crystal & symmetry & case & method & remark & (1+/0) charge transition level below the CBM [eV] \\
\hline
Ba2GeAs2 & P21/c & interstitial H & ML-DFT-HSE06 & further charges may be stable & 0.53 \\
AgGe2SbS4 & I-42m & W on Sb's site & ML-r²SCAN with HSE06 band edges & further charges may be stable & 0.65 \\
Hg2GeO4 & #70 & Sb substituting for Ge & ML-r²SCAN+rVV10 with HSE06 band edges & further charges may be stable & 0.00 \\
Bi2OS2 & P4/nmm & F on O's site & ML-r²SCAN+rVV10 with HSE06 band edges & further charges may be stable & 0.00 \\
SiP2 & Pbam & Se on P's site & ML-r²SCAN+rVV10 with HSE06 band edges & further charges may be stable & 0.25 \\
GaScN2 & #122 & N on the Sc site & ML-DFT-HSE06 & further charges may be stable & 2.13 \\
GaAl2P3 & #9 & Sc substituting for Ga & ML-r²SCAN with HSE06 band edges & further charges may be stable & 2.53 \\
CaMgB14 & Imma & Al on B's site & ML-DD-RSH-CAM & further charges may be stable & 1.52 \\
ZnSe & #186 & Se on the Zn site & ML-DFT-HSE06 & further charges may be stable & 1.93 \\
Mg2HgCdSe4 & #121 & Ho substituting for Cd & ML-DFT-HSE06 & further charges may be stable; 4f levels left out & 0.00 \\
ZnGa2Te4 & #82 & Ga self-interstitial & ML-r²SCAN+rVV10 with HSE06 band edges & further charges may be stable & 0.06 \\
LuVO4 & #141 & H at an interstitial site & ML-r²SCAN with HSE06 band edges & further charges may be stable & 1.24 \\